formula  space group  system  functional  remark  result
Ba3SrV8O24  P-31m  -  ML-DFT-r2SCAN  -  electronic contribution to the dielectric constant 3.7
amorphous Se₀.₈₄S₀.₀₇Sn₀.₀₅Ag₀.₀₄  -  -  ML-r²SCAN with HSE06's shift  a learned potential made the glass; this method failed a lab check  estimated Tauc optical gap 1.1 eV
Sr₆CaHf(BO₃)₆  R-3, no. 148  Be_B  ML-r²SCAN with HSE06 band edges  further charges may be stable  (1+/0) level relative to the valence band maximum 1.0 eV
Ag₂MgSnS₄  P-42m, no. 111  V_Mg[0], Mg-rich growth conditions  ML-DFT-r2SCAN  -  formation energy 5.0 eV